Crystal & Space group & System & Theory & Remark & (0/+1) charge transition level above the VBM [eV] \\
\hline
Sn$_5$W$_8$O$_{22}$ & P6$_3$/m & Al replacing O & ML-r2SCAN with HSE06 band edges & further charges may be stable & 1.52 \\
Lu$_6$Ge$_4$O$_{17}$ & P2/c & Ge self-interstitial & ML-DD-RSH-CAM & further charges may be stable & 5.26 \\
tin(II) sulfide (SnS) & Pnma & Cl replacing S & ML-HSE06 & further charges may be stable & 1.18 \\
Na$_6$GaP$_3$ & P$\bar{1}$ & Co replacing Ga & ML-r2SCAN+rVV10 with HSE06 band edges & further charges may be stable & 0.39 \\
Nd$_4$ScAl$_3$O$_{12}$ & Pnma & Nd self-interstitial & ML-HSE06 & further charges may be stable; 4f levels left out & 5.08 \\
ZnGa$_4$As$_4$S & R3m & Nd replacing Zn & ML-HSE06 & further charges may be stable; 4f levels left out & 1.44 \\
cubic antiperovskite Sr$_3$BiN & - & Pm replacing Bi & ML-r2SCAN+rVV10 with HSE06 band edges & further charges may be stable; 4f levels left out & 0.41 \\
ordered Mg$_{0.5}$Cd$_{0.5}$O & Cm & In replacing Cd & ML-DD-RSH-CAM & further charges may be stable & 3.67 \\
hafnium diselenide (HfSe$_2$) & P$\bar{3}$m1 & In replacing Hf & ML-HSE06 & further charges may be stable & 0.01 \\
Ba2ZnSb2 & Ibam & Ag on Ba's site & ML-HSE06 & further charges may be stable & 0.01 \\
Y$_6$Mn$_2$NiO$_{14}$ & I4$_1$/a & O vacancy & ML-HSE06 & further charges may be stable & 2.17 \\
K$_2$Na$_4$Be$_2$O$_5$ & P4$_2$/mnm & Al replacing O & ML-HSE06 & further charges may be stable & 2.46 \\
BaP$_8$ & P$\bar{1}$ & S replacing P & ML-DD-RSH-CAM & further charges may be stable & 0.80 \\
YNiSb & P1 & Sb vacancy & ML-HSE06 & further charges may be stable & 0.25 \\
In$_3$SbP$_2$ & Cc & O replacing P & ML-r2SCAN+rVV10 with HSE06 band edges & further charges may be stable & 0.79 \\
BaSr$_3$As$_6$O$_{19}$ & Pnna & S replacing O & ML-HSE06 & further charges may be stable & 1.39 \\
CaLaAgTe3 & P21/m & V on Ca's site & ML-r2SCAN+rVV10 with HSE06 band edges & further charges may be stable & 0.21 \\
CdZn4O5 & I-4m2 & Al on Zn's site & ML-DD-RSH-CAM & further charges may be stable & 2.92 \\
Mg$_3$BaO$_4$ & Pmmm & O vacancy & ML-DD-RSH-CAM & further charges may be stable & 4.57 \\
SrMg$_9$Cd$_{14}$W$_7$O$_{45}$ & P$\bar{1}$ & O vacancy & ML-r2SCAN with HSE06 band edges & further charges may be stable & 3.31 \\
LaAs$_3$O$_9$ & C2/m & La self-interstitial & ML-HSE06 & further charges may be stable & 3.99 \\
BaSr$_2$GaO$_4$F & I4/mcm & P replacing Ga & ML-r2SCAN with HSE06 band edges & further charges may be stable & 4.45 \\
AlVS$_4$ & P$\bar{1}$ & O replacing S & ML-HSE06 & further charges may be stable & 0.08 \\
lanthanum selenite (La$_2$(SeO$_3$)$_3$) & Pnma & C replacing O & ML-HSE06 & further charges may be stable & 2.37 \\